# Properties predicted by machine learning

orthorhombic Cs2ZnSi (Cmcm)
functional: ML-r2SCAN+rVV10, quasi-harmonic to first order
average linear CTE at 300 K (r2SCAN): 25.9 ×10⁻⁶ K⁻¹

tetragonal Th5Ni4Ge10Ru6 (I4/mmm)
functional: ML-r2SCAN
modulus of rigidity: 79 GPa